Surrogate-model predictions

## hexagonal ZnO(0001)B with a hexagonal Hf(0001) overlayer
ML-r²SCAN+rVV10 results
remark: this method failed a lab check: work of separation
W_sep: 4.7 J/m2

## tetragonal Sn(101) with an orthorhombic TaNi₃(100) overlayer
ML-r²SCAN+rVV10 results
W_sep: 2.85 J/m2

## hexagonal MoTe₂(0001) with a tetragonal AgGaTe₂(101) overlayer
ML-r²SCAN+rVV10 results
W_sep: 0.22 J/m2

## P6/mmm MgB2(0001) on P21/m MoTe2(001)
ML-r²SCAN+rVV10 results
W_sep: 0.85 J/m2

## P213 PdGa(100) on P21/m TiS3(10-1)
ML-r²SCAN+rVV10 results
remark: this method failed a lab check: work of separation
W_sep: 0.85 J/m2

## R-3m LiRhO2(10-14) on Cmcm Sr3Sn2O7(100)
ML-r²SCAN+rVV10 results
W_sep: 1.05 J/m2

## orthorhombic NbB(111) with a cubic Fe(110) overlayer
ML-r²SCAN+rVV10 results
W_sep: 4.72 J/m2

## P4/nmm SnO(001) on R-3m CuInO2(11-20)
ML-r²SCAN+rVV10 results
W_sep: 0.61 J/m2